Estimates from a network trained on simulations for real and hypothetical materials (not first-principles results):

compound & symmetry & system & method & remark & (0/-1) acceptor level above the valence band [eV] \\
\hline
C1 Eu2 O5 & Cmcm, orthorhombic & O on the Eu site (O_Eu) & ML-r2SCAN with HSE06 band edges & further charges may be stable & 1.7 \\